Machine-learning estimates, not calculations

formula & case & method & remark & result \\
\hline
silicon & Pd in place of one Si atom next to Te replacing a Si atom & estimated HSE06 & - & binding energy with pair and constituents neutral 1.65 eV \\
bulk 2H-MoS2 & Y in place of one Mo atom beside Mg at a Mo site & ML-HSE06 & - & binding energy, neutral complex from neutral partners 1.12 eV \\
Hf0.5Zr0.5O2 in hafnia's polar orthorhombic form, with Hf and Zr in alternate (001) planes & Re in interstitial configuration in charge state +4 & ML-predicted HSE06 & - & energy barrier for diffusion (excluding formation) 2.5 eV \\
4H-SiC & mobile interstitial W carrying total charge +2 & ML-r2SCAN & - & kinetic barrier to long-range diffusion 2.71 eV \\
α-quartz SiO2 & K substituting for Si and substitutional C on the O site on neighbouring sites & ML-HSE06 & shallow levels aren't counted & location of ε(-2/-3) above the valence band edge 6.09 eV \\
beta-Ga2O3 & 1NN complex of P occupying one O site with Be occupying one Ga site & estimated HSE06 & - & stabilization energy of the pair in Be_Ga(-1) + P_O(+1) → Be_Ga–P_O(0) 0.77 eV \\
zinc-blende GaAs & complex of interstitial F and a F_i interstitial & surrogate HSE06 & shallow levels aren't counted & 0/-2 level relative to the VBM 0.77 eV \\
monoclinic HfO2 & Hf on O's site next to In on Hf's site & ML-estimated HSE06 & shallow levels aren't counted & +5/+3 level relative to the VBM 2.33 eV \\